triclinic Ca₂ClO₁₃PSr₈ (space group P1̄, No. 2) | ML-r2SCAN | vibrational free energy F_vib at T = 298 K: 17 meV/atom
hexagonal B₃Mn₇ (space group P6₃mc, No. 186) | ML-r2SCAN | vibrational free energy F_vib at T = 298 K: 28 meV/atom
tetragonal Al₂MgTe₄ (space group I4̄2m, No. 121) | ML-r²SCAN+rVV10 | vibrational free energy F_vib at T = 298 K: -31 meV/atom
YPtRu (space group Pnma) | ML-r2SCAN | vibrational free energy F_vib at T = 298 K: -38 meV/atom
tetragonal Dy₂F₄O₈W₂Zn (space group I4̄, No. 82) | ML-r2SCAN | vibrational free energy F_vib at T = 298 K: 30 meV/atom
monoclinic LiSeTeY (space group P2₁, No. 4) | ML-r²SCAN+rVV10 | vibrational free energy F_vib at T = 298 K: -31 meV/atom
tetragonal Ag₁₂O₁₆S₂SiTi (space group I4₁/amd, No. 141) | ML-r2SCAN | vibrational free energy F_vib at T = 298 K: 17 meV/atom
monoclinic AgC₂ErO₆ (space group C2/c, No. 15) | ML-r2SCAN | vibrational free energy F_vib at T = 298 K: 65 meV/atom
GaOF (space group P41212) | ML-r2SCAN | vibrational free energy F_vib at T = 298 K: 40 meV/atom
tetragonal GaN₄VZn₂ (space group I4̄, No. 82) | ML-r2SCAN | vibrational free energy F_vib at T = 298 K: 50 meV/atom
rhombohedral NTm₆ (space group R3̄m, No. 166) | ML-r2SCAN | vibrational free energy F_vib at T = 298 K: -45 meV/atom
TiTe2Br12 (space group Pnnm) | ML-r²SCAN+rVV10 | vibrational free energy F_vib at T = 298 K: -62 meV/atom
monoclinic Cl₆InNa₃ (space group P2₁/c, No. 14) | ML-r2SCAN | vibrational free energy F_vib at T = 298 K: -35 meV/atom
BaCa3Mg3ZnO8 (space group R3) | ML-r2SCAN | vibrational free energy F_vib at T = 298 K: 29 meV/atom
orthorhombic CrInS₃ (space group Pnma, No. 62) | ML-r²SCAN+rVV10 | vibrational free energy F_vib at T = 298 K: -1 meV/atom
LiErSe2O8 (space group P2/c) | ML-r2SCAN | vibrational free energy F_vib at T = 298 K: 45 meV/atom
orthorhombic rubidium permanganate (space group Pnma, No. 62) | ML-r2SCAN | vibrational free energy F_vib at T = 298 K: 19 meV/atom
Ba3Ta2O2(PO4)4 (space group P-1) | ML-r2SCAN | vibrational free energy F_vib at T = 298 K: 53 meV/atom
orthorhombic IrLaO₆Y (space group Pmm2, No. 25) | ML-r2SCAN | vibrational free energy F_vib at T = 298 K: 30 meV/atom
trigonal Ca₃Nb₂O₁₈P₄ (space group P3̄, No. 147) | ML-r2SCAN | vibrational free energy F_vib at T = 298 K: 62 meV/atom
spinel zinc aluminum selenide | ML-r2SCAN | vibrational free energy F_vib at T = 298 K: -13 meV/atom
SeRb2Sb (space group Fm-3m) | ML-r²SCAN+rVV10 | vibrational free energy F_vib at T = 298 K: -80 meV/atom
LiGa3F6 (space group Fm-3m) | ML-r2SCAN | vibrational free energy F_vib at T = 298 K: -3 meV/atom
orthorhombic CuInMg₂S₄ (space group Pmn2₁, No. 31) | ML-r2SCAN | vibrational free energy F_vib at T = 298 K: -5 meV/atom
rhombohedral AlLaSe₆Y₂ (space group R3, No. 146) | ML-r²SCAN+rVV10 | vibrational free energy F_vib at T = 298 K: -38 meV/atom
rhombohedral F₁₂MgRh₆ (space group R3̄, No. 148) | ML-r2SCAN | vibrational free energy F_vib at T = 298 K: 16 meV/atom
AuSb3(AsO4)6 (space group R3) | ML-r2SCAN | vibrational free energy F_vib at T = 298 K: 51 meV/atom
monoclinic GeMgO₈Sb₂ (space group C2/m, No. 12) | ML-r2SCAN | vibrational free energy F_vib at T = 298 K: 58 meV/atom
orthorhombic BeSe₃Sr₂ (space group Imm2, No. 44) | ML-r²SCAN+rVV10 | vibrational free energy F_vib at T = 298 K: -28 meV/atom
orthorhombic ordered NaBSe₀.₅Te₁.₅ (space group Cmcm, No. 63) | ML-r2SCAN | vibrational free energy F_vib at T = 298 K: -24 meV/atom
triclinic Li₂NiO₈W₂ (space group P1̄, No. 2) | ML-r²SCAN+U | vibrational free energy F_vib at T = 298 K: 52 meV/atom
monoclinic Ga₂LaO₆Y (space group Cm, No. 8) | ML-r2SCAN | vibrational free energy F_vib at T = 298 K: 33 meV/atom